Estimated by a model fitted to DFT

- Fd-3m ZnAl2O4(110) on F-43m VFeSb(110): surrogate r2SCAN+rVV10 work of separation 2.07 J/m²
- Pb(111)–WO2(100) (tugarinovite structure) interface: surrogate r2SCAN+rVV10 (remark: this method has passed no lab check, and failed one on pairs that react) work of separation 0.8 J/m²
- TmN(100)/Rb2O(100) interface: surrogate r2SCAN+rVV10 work of separation 0.33 J/m²
- Cu6Sn5(001)/Sc2S3(001) interface: surrogate r2SCAN+rVV10 (remark: this method failed a lab check: work of separation) work of separation 0.85 J/m²
- F-43m NiMnSb(110) on Pna21 BiInO3(100): surrogate r2SCAN+rVV10 (remark: this method failed a lab check: work of separation) work of separation 2 J/m²
- Nb5Se4(100)/Ta(100) interface: surrogate r2SCAN+rVV10 work of separation 2.72 J/m²
- PdGe(111)/WS2(0001) interface: surrogate r2SCAN+rVV10 (remark: this method failed a lab check: work of separation) work of separation 0.73 J/m²
- Pm-3m YPt3(111) on F-43m NdPdBi(100): surrogate r2SCAN+rVV10 (remark: this method failed a lab check: work of separation) work of separation 2.4 J/m²
- P63/mmc Pt2B(10-10) on I41/a SrAu2O4(110): surrogate r2SCAN+rVV10 (remark: this method failed a lab check: work of separation) work of separation 3.05 J/m²
- I4/mcm CoSn2(110) on P21/c Co2Al9(001): surrogate r2SCAN+rVV10 work of separation 2.16 J/m²
- Ba3GeO(010)/Cu2HgGeS4(001) interface: surrogate r2SCAN+rVV10 work of separation 1.04 J/m²
- WP2(010)/PtSi(100) interface: surrogate r2SCAN+rVV10 work of separation 2.24 J/m²
- Co2FeSi(110)/InSb(110) interface: surrogate r2SCAN+rVV10 (remark: this method failed a lab check: work of separation) work of separation 1.79 J/m²
- Fm-3m Ag(100) on Fd-3m LuIr2(100): surrogate r2SCAN+rVV10 work of separation 2.59 J/m²
- AlWO4(20-1)/NbFeSb(110) interface: surrogate r2SCAN+rVV10 work of separation 1.05 J/m²
- Zr(0001)–TaB(111) (CrB structure) interface: surrogate r2SCAN+rVV10 (remark: this method has passed no lab check, and failed one on pairs that react) work of separation 4.72 J/m²